Estimates, from a fitted model

Columns: ML-estimated volume per atom V₀ [Å³]; ML-estimated formation enthalpy [eV/atom]; ML-estimated Debye characteristic temperature [K]; ML-estimated thermal conductivity κ [W/(cm K)]
V-Cd compound VCd: 16.93, 0.12, 310, 0.299
potassium gold selenide (KAu3Se2): 26.7, -0.37, 110, 0.0079
K3VAs2O8: 15.49, -2.04, 340, 0.0168
Fe3B4ICl6O7: 18.29, -1.75, 250, 0.0374
P2Mo3O11: 11.96, -2.20, 500, 0.078
Ti-Ru compound Ti2Ru5: 14.26, -0.32, 400, 0.166
P0.1Sb0.9: 29.0, -0.02, 200, 0.073
Re3S4Br: 22.1, -0.61, 170, 0.0218